Estimates for ideal, clean interfaces

estimated r2SCAN+rVV10 gives NbIr(100) on Mg(0001) a separation work of 3.53 J m-2. estimated r2SCAN+rVV10 predicts that V(110) on TiAl3(001) has a separation work of 4.06 J m-2.